Formula	Symmetry	System	Method	Remark	Result
P	R-3m	dilute limit of Sc doping	ML-r2SCAN+rVV10	-	impurity solution energy relative to its pure element -1.56 eV
Y4Ni16SbAs7	Cmmm	-	ML-r²SCAN	-	heat of formation -0.61 eV atom⁻¹
amorphous Al9Se91	-	-	ML-r2SCAN+rVV10	a learned potential made the glass	material density 4.10 g/cm³
Pr-Ca-Sr compound Pr4Ca3Sr8	P-4m2	-	ML-r²SCAN	4f levels left out	estimated band gap 0.00 eV